Machine-learning estimates for materials that may not exist (not simulated directly)

With ML-r2SCAN+rVV10, we obtain for Si0.58Ba0.38Al0.04OxNy glass (N/(N+O) = 0.65) (remark: a learned potential made the glass) a Young's modulus of 83 GPa.
Calculations on Na2O-doped PbO glass (19.8 mol% Na2O) with ML-r2SCAN+rVV10 (remark: a learned potential made the glass) yield a formation energy of -1.36 eV/atom.